Machine-learning estimates for materials that may not exist (not simulated directly):

[ML-r2SCAN+rVV10] As(N3)Br4(10-1) surface in P2_1/c: E_surf = 0.14 J m-2